Mg₃Si₄O₁₂ (1 1 1) surface (P-1, #2) | ML-r2SCAN+rVV10 | ionisation energy: 6.89 eV